# Approximate values from a learned model

- glassy PH (atomic ratio P:H = 90:10, 2.171 g/cm3): ML-r²SCAN+rVV10 (remark: a learned potential made the glass) formation energy relative to the pure elements 0.18 eV atom⁻¹
- glassy Ge–Si–Te–S (8 at.% Ge, 13 at.% Si, 43 at.% Te and 36 at.% S): ML-r²SCAN+rVV10 (remark: a learned potential made the glass) formation energy relative to the pure elements -0.24 eV atom⁻¹
- glassy Nb–Te–S (24 at.% Nb, 58 at.% Te and 18 at.% S): ML-r²SCAN+rVV10 (remark: a learned potential made the glass) formation energy relative to the pure elements -0.33 eV atom⁻¹
- glassy aluminum calcium hafnium oxide (Ca/(Al+Ca+Hf) = 0.32, Hf/(Al+Ca+Hf) = 0.25): ML-r²SCAN+rVV10 (remark: a learned potential made the glass) formation energy relative to the pure elements -3.41 eV atom⁻¹
- glassy lutetium zirconium hafnium oxide (Zr/(Lu+Zr+Hf) = 0.42, Hf/(Lu+Zr+Hf) = 0.09): ML-r²SCAN+rVV10 (remark: a learned potential made the glass) formation energy relative to the pure elements -3.74 eV atom⁻¹
- melt-quenched amorphous Ta–W–Ti (37 at.% Ta, 32 at.% W and 31 at.% Ti): ML-r2SCAN meta-GGA (remark: a learned potential made the glass) formation energy relative to the pure elements 0.22 eV atom⁻¹
- amorphous Co86Ta14 oxide: ML-r²SCAN+rVV10 (remark: a learned potential made the glass) formation energy relative to the pure elements -1.91 eV atom⁻¹
- glassy Ga–Li–Se (9 at.% Ga, 6 at.% Li and 85 at.% Se): ML-r²SCAN+rVV10 (remark: a learned potential made the glass) formation energy relative to the pure elements -0.12 eV atom⁻¹
- glassy WTeSiON (14.7 at.% W, 12.2 at.% Te, 8 at.% Si, 26 at.% O and 39 at.% N): ML-r²SCAN+rVV10 (remark: a learned potential made the glass) formation energy relative to the pure elements -1.14 eV atom⁻¹
- amorphous Sb24Sn16Se60: ML-r²SCAN+rVV10 (remark: a learned potential made the glass) formation energy relative to the pure elements -0.24 eV atom⁻¹
- glassy zirconium bismuth scandium oxide (Bi/(Zr+Bi+Sc) = 0.34, Sc/(Zr+Bi+Sc) = 0.14): ML-r²SCAN+rVV10 (remark: a learned potential made the glass) formation energy relative to the pure elements -2.93 eV atom⁻¹
- melt-quenched amorphous Ag–Zn (81 at.% Ag and 19 at.% Zn): ML-r²SCAN+rVV10 (remark: a learned potential made the glass) formation energy relative to the pure elements -0.05 eV atom⁻¹
- glassy gallium sodium silicon oxide (Na/(Ga+Na+Si) = 0.2, Si/(Ga+Na+Si) = 0.12): ML-r²SCAN+rVV10 (remark: a learned potential made the glass) formation energy relative to the pure elements -2.16 eV atom⁻¹
- amorphous Ni oxide: ML-r²SCAN+rVV10 (remark: a learned potential made the glass) formation energy relative to the pure elements -1.35 eV atom⁻¹
- glassy Bi–Se–S (12 at.% Bi, 20 at.% Se and 68 at.% S): ML-r²SCAN+rVV10 (remark: a learned potential made the glass) formation energy relative to the pure elements 0.05 eV atom⁻¹
- glassy Pd–B (31 at.% Pd and 69 at.% B): ML-r2SCAN meta-GGA (remark: a learned potential made the glass) formation energy relative to the pure elements 0.13 eV atom⁻¹
- glassy silicon barium zirconium oxide (Ba/(Si+Ba+Zr) = 0.3, Zr/(Si+Ba+Zr) = 0.12): ML-r²SCAN+rVV10 (remark: a learned potential made the glass) formation energy relative to the pure elements -3.20 eV atom⁻¹
- glassy hafnium tellurium aluminum oxide (Te/(Hf+Te+Al) = 0.06, Al/(Hf+Te+Al) = 0.04): ML-r²SCAN+rVV10 (remark: a learned potential made the glass) formation energy relative to the pure elements -3.57 eV atom⁻¹
- amorphous Sr60Ba33Lu5Nb2 oxide: ML-r²SCAN+rVV10 (remark: a learned potential made the glass) formation energy relative to the pure elements -2.88 eV atom⁻¹
- amorphous C62In38 oxide: ML-r²SCAN+rVV10 (remark: a learned potential made the glass) formation energy relative to the pure elements -2.04 eV atom⁻¹
- amorphous Al72Pb28 oxide: ML-r²SCAN+rVV10 (remark: a learned potential made the glass) formation energy relative to the pure elements -2.74 eV atom⁻¹
- melt-quenched amorphous GaB (atomic ratio Ga:B = 75:25, 2.268 g/cm3): ML-r²SCAN+rVV10 (remark: a learned potential made the glass) formation energy relative to the pure elements 0.21 eV atom⁻¹
- melt-quenched amorphous Co–Fe–Y (84 at.% Co, 10 at.% Fe and 6 at.% Y): ML-r2SCAN meta-GGA (remark: a learned potential made the glass) formation energy relative to the pure elements 0.05 eV atom⁻¹
- melt-quenched amorphous Ni–Ta–Zr–P (31 at.% Ni, 29 at.% Ta, 20 at.% Zr and 20 at.% P): ML-r2SCAN meta-GGA (remark: a learned potential made the glass) formation energy relative to the pure elements -0.54 eV atom⁻¹
- melt-quenched amorphous Y–Zn–Zr (63 at.% Y, 28 at.% Zn and 9 at.% Zr): ML-r2SCAN meta-GGA (remark: a learned potential made the glass) formation energy relative to the pure elements -0.07 eV atom⁻¹
- amorphous Si53Co32B11P4 oxide: ML-r²SCAN+rVV10 (remark: a learned potential made the glass) formation energy relative to the pure elements -2.61 eV atom⁻¹
- amorphous Sb34In9Se57: ML-r²SCAN+rVV10 (remark: a learned potential made the glass) formation energy relative to the pure elements -0.26 eV atom⁻¹
- amorphous Fe81Ta7Si12: ML-r2SCAN meta-GGA (remark: a learned potential made the glass) formation energy relative to the pure elements 0.02 eV atom⁻¹
- glassy Ge–Te–Se (58 at.% Ge, 3 at.% Te and 39 at.% Se): ML-r²SCAN+rVV10 (remark: a learned potential made the glass) formation energy relative to the pure elements -0.05 eV atom⁻¹
- glassy (In0.98Ga0.02)2O3: ML-r²SCAN+rVV10 (remark: a learned potential made the glass) formation energy relative to the pure elements -1.77 eV atom⁻¹
- melt-quenched amorphous Hf–Fe–Ni (57 at.% Hf, 38 at.% Fe and 5 at.% Ni): ML-r2SCAN meta-GGA (remark: a learned potential made the glass) formation energy relative to the pure elements 0.00 eV atom⁻¹
- glassy Al–H (55 at.% Al and 45 at.% H, 2.073 g/cm3): ML-r²SCAN+rVV10 (remark: a learned potential made the glass) formation energy relative to the pure elements -0.02 eV atom⁻¹